Every entry in this file is a machine-learned estimate of what the listed functional would return, not a calculated or measured result. Some random noise has been added.

In ML-predicted HSE06, the association energy (energy released on pairing, with all species neutral) associated with an extra Sc atom on the monolayer immediately neighbouring Sb at a site normally held by S in MoS₂ monolayer is about 1.7 eV.
The binding energy (positive if they attract) (between neutral defects) obtained with ML-predicted HSE06 for substitutional aluminum paired with substitutional scandium (Al$_{\mathrm{Si}}$–Sc$_{\mathrm{Si}}$) in elemental silicon is about 0.5 eV.
Evaluating the interfacial work of separation for Ti-terminated TiB₂(0001) (aluminium diboride type) coated with CuAu(101), with O at an areal density of 11.6 nm^-2 at the boundary (remark: this method has passed no lab check, and failed one on pairs that react) with ML-predicted r2SCAN+rVV10 gives about 0.6 J/m².
Based on ML-predicted HSE06, the Eb (neutral pair from neutral constituents, positive means attraction) for a defect pair of S substituting for As and a Ti interstitial defect in AlAs (aluminum arsenide) is estimated at 0.2 eV.
System: substitutional Sb where PtGe₂ meets Si(100) (remark: an idealized interface); functional: ML-predicted r2SCAN; interfacial segregation energy (energy at the preferred interface site, taking the semiconductor interior as zero): -1.01 eV.
